At the ML-r2SCAN+rVV10 with HSE06 band edges level, a Hg-on-Mg antisite defect in MgHgS2 (I-42d, no. 122) (growth conditions giving the lowest defect formation energy) (remark: further charges may be stable) shows a defect formation energy ΔH_D,q (q = 0, E_F = E_V) of 0.03 eV.